Machine-learning estimates, not calculations

| formula | method | remark | ideal work of separation [J m⁻²] |
|---|---|---|---|
| FeNi (001) [P4/mmm] grown on Pd2Si (10-10) [P-62m] | surrogate r²SCAN+rVV10 | - | 3.8 |
| TaP (101) [I41md] grown on Fe3O4 (110) [Fd-3m] | surrogate r²SCAN+rVV10 | - | 2.63 |
| ScSi (001) [Cmcm] grown on Bi2O2Se (101) [I4/mmm] | surrogate r²SCAN+rVV10 | this method failed a lab check: work of separation | 1.27 |
| Hf3Si2 (100) [P4/mbm] grown on SbI3 (10-11) [R-3] | surrogate r²SCAN+rVV10 | this method failed a lab check: work of separation | 2.59 |
| PtSn (10-11) [P63/mmc] grown on V3B4 (001) [Immm] | surrogate r²SCAN+rVV10 | - | 3.87 |
| Ba2ZnAs2 (010) [Ibam] grown on BaZrO3 (100) [Pm-3m] | surrogate r²SCAN+rVV10 | - | 0.73 |
| FeNi (100) [P4/mmm] grown on Sr2SnS4 (100) [Ama2] | surrogate r²SCAN+rVV10 | this method failed a lab check: work of separation | 1.05 |
| MgAg (110) [Pm-3m] grown on Ni2Si (100) [Pnma] | surrogate r²SCAN+rVV10 | - | 2.55 |